{"formula": "monoclinic KAlSe2(001) surface", "sg": "C2/c", "xc": "ML-r2SCAN", "ionization potential [eV]": 5.34}
{"formula": "triclinic Fe2As6O11", "sg": "P1", "xc": "ML-r2SCAN", "hole mass [m_e]": 30.6}
{"formula": "A15 tungsten", "case": "dilute solid solution of lanthanum", "xc": "ML-r2SCAN", "heat of solution from its element [eV]": 5.23}
{"formula": "orthorhombic La2CuAsS5", "sg": "Cmc2_1", "case": "Cu antisite on the La site", "xc": "ML-r²SCAN+rVV10 with HSE06 band edges", "remark": "further charges may be stable", "transition level above valence band (+1/0) [eV]": 0.09}
{"formula": "hexagonal Ti3GeC2(10-10) surface", "sg": "P6_3/mmc", "xc": "ML-r2SCAN", "adsorption energy of Cl by r2SCAN [eV]": -1.78}
{"formula": "rhombohedral AgIn31P31I", "sg": "R3m", "xc": "ML-r²SCAN+rVV10", "estimated band gap [eV]": 0.69}
{"formula": "cubic Zr3Cu3O", "sg": "Fd-3m", "xc": "ML-r2SCAN", "shear modulus [GPa]": 68}
{"formula": "monoclinic K2CaWO6", "sg": "P2_1/c", "case": "N incorporated on the O sublattice", "xc": "ML-r²SCAN with HSE06 band edges", "remark": "further charges may be stable", "transition level above valence band (0/-1) [eV]": 2.21}
{"formula": "Be in Al at 550 K", "xc": "ML-r2SCAN", "free energy of segregation to grain boundaries [eV]": -0.38}
{"formula": "Ta3V3Ni2S12", "sg": "I-4m2", "case": "(001) surface", "xc": "ML-r2SCAN", "work function [eV]": 5.18}
{"formula": "ZnSe/In0.5625Al0.125Ga0.3125As0.875Sb0.125 interface on GaAs(001)", "xc": "ML-HSE06 with spin–orbit coupling", "remark": "this method failed a lab check", "electron barrier from the first layer into the second [eV]": -0.42}
{"formula": "Cu2CoO3", "sg": "Pmmn", "case": "(100) surface, from the bulk band edges", "xc": "ML-HSE06", "ionization potential [eV]": 5.80}
{"formula": "rhombohedral Ba6SrZr(BO3)6", "sg": "R-3", "case": "Nb incorporated on the Zr sublattice", "xc": "ML-HSE06", "remark": "further charges may be stable", "transition level above valence band (+1/0) [eV]": 3.17}
{"formula": "amorphous Te79Ga16Si5", "xc": "an ML model of a learned potential", "density [g/cm³]": 5.31}
{"formula": "Sr2BiFe2O7", "sg": "I4/mmm", "xc": "ML-r²SCAN+U", "energy of formation [eV per atom]": -2.09}
{"formula": "SiC(100) [F-43m] with a cubic K2O(111) overlayer", "xc": "ML-r²SCAN+rVV10 with HSE06 band edges", "valence offset (film less substrate) [eV]": 0.74}